orthorhombic CsLiTbBr5 [Cmm2]
functional: ML-r2SCAN+rVV10 shifted to the HSE06 gap
optical absorption coefficient for vertical transitions at a wavelength of 589 nm: 0.0 per μm

LiCr(MnO4)F [P-1]
functional: ML-r2SCAN+U shifted to the HSE06 gap
optical absorption coefficient for vertical transitions at a wavelength of 589 nm: 0.0 per μm

cubic Cs$_{2}$RbYbF$_{6}$ [Fm$\bar{3}$m]
functional: ML-r2SCAN shifted to the HSE06 gap
optical absorption coefficient for vertical transitions at a wavelength of 589 nm: 0.0 per μm

C14H15ClN2O2S [P-1]
functional: ML-r2SCAN+rVV10 shifted to the HSE06 gap
optical absorption coefficient for vertical transitions at a wavelength of 589 nm: 0.0 per μm

orthorhombic BaY$_{2}$Te$_{4}$ [Cmcm]
functional: ML-r2SCAN+rVV10 shifted to the HSE06 gap
optical absorption coefficient for vertical transitions at a wavelength of 589 nm: 2.1 per μm

FrPbB [R3m]
functional: ML-r2SCAN shifted to the HSE06 gap + spin-orbit coupling
optical absorption coefficient for vertical transitions at a wavelength of 589 nm: 33.7 per μm

monoclinic Cs$_{2}$NaAs$_{3}$O$_{9}$ [P2$_{1}$/c]
functional: ML-r2SCAN shifted to the HSE06 gap
optical absorption coefficient for vertical transitions at a wavelength of 589 nm: 0.0 per μm

hexagonal B$_{2}$H$_{6}$Cl$_{4}$STe [P6$_{3}$22]
functional: ML-r2SCAN+rVV10 shifted to the HSE06 gap
optical absorption coefficient for vertical transitions at a wavelength of 589 nm: 0.0 per μm

triclinic Sb$_{4}$Se$_{3}$Cl$_{4}$ [P$\bar{1}$]
functional: ML-r2SCAN+rVV10 shifted to the HSE06 gap
optical absorption coefficient for vertical transitions at a wavelength of 589 nm: 0.5 per μm

trigonal CrSnWO$_{6}$ [P$\bar{3}$1c]
functional: ML-r2SCAN shifted to the HSE06 gap
optical absorption coefficient for vertical transitions at a wavelength of 589 nm: 2.4 per μm

tetragonal CaTcF$_{6}$ [I$\bar{4}$m2]
functional: ML-r2SCAN shifted to the HSE06 gap
optical absorption coefficient for vertical transitions at a wavelength of 589 nm: 0.0 per μm

triclinic Na$_{6}$AsS$_{5}$At [P1]
functional: ML-r2SCAN shifted to the HSE06 gap + spin-orbit coupling
optical absorption coefficient for vertical transitions at a wavelength of 589 nm: 0.1 per μm

monoclinic CuCoF$_{5}$ [C2/c]
functional: ML-r2SCAN+U shifted to the HSE06 gap
optical absorption coefficient for vertical transitions at a wavelength of 589 nm: 0.0 per μm

triclinic MnTi$_{3}$O$_{7}$ [P$\bar{1}$]
functional: ML-r2SCAN shifted to the HSE06 gap
optical absorption coefficient for vertical transitions at a wavelength of 589 nm: 0.0 per μm

monoclinic Na$_{2}$Cr$_{2}$ZrS$_{6}$ [C2/m]
functional: ML-r2SCAN shifted to the HSE06 gap
optical absorption coefficient for vertical transitions at a wavelength of 589 nm: 0.0 per μm

tetragonal NaCa$_{2}$AcF$_{8}$ [I422]
functional: ML-r2SCAN shifted to the HSE06 gap
optical absorption coefficient for vertical transitions at a wavelength of 589 nm: 0.0 per μm

monoclinic Y$_{2}$MnZnO$_{7}$ [Cm]
functional: ML-r2SCAN+U shifted to the HSE06 gap
optical absorption coefficient for vertical transitions at a wavelength of 589 nm: 7.6 per μm

MnTiF6 [P-1]
functional: ML-r2SCAN+U shifted to the HSE06 gap
optical absorption coefficient for vertical transitions at a wavelength of 589 nm: 0.0 per μm

monoclinic GaVO$_{2}$(OH)$_{2}$ [C2/m]
functional: ML-r2SCAN shifted to the HSE06 gap
optical absorption coefficient for vertical transitions at a wavelength of 589 nm: 0.0 per μm

monoclinic ordered Cs$_{0.5}$Na$_{0.25}$K$_{0.25}$Br [P2/m]
functional: ML-r2SCAN+rVV10 shifted to the HSE06 gap
optical absorption coefficient for vertical transitions at a wavelength of 589 nm: 0.0 per μm

monoclinic Rb$_{2}$Ag$_{2}$NpSe$_{4}$ [C2/m]
functional: ML-r2SCAN+rVV10 shifted to the HSE06 gap
optical absorption coefficient for vertical transitions at a wavelength of 589 nm: 5.4 per μm

Gd2Zr4CN6 [P21]
functional: ML-r2SCAN shifted to the HSE06 gap
optical absorption coefficient for vertical transitions at a wavelength of 589 nm: 15.1 per μm

monoclinic Ba$_{2}$CdO$_{2}$BrCl [Cm]
functional: ML-r2SCAN+rVV10 shifted to the HSE06 gap
optical absorption coefficient for vertical transitions at a wavelength of 589 nm: 0.0 per μm

orthorhombic Fe$_{9}$O$_{14}$ [Cmc2$_{1}$]
functional: ML-r2SCAN+U shifted to the HSE06 gap
optical absorption coefficient for vertical transitions at a wavelength of 589 nm: 1.1 per μm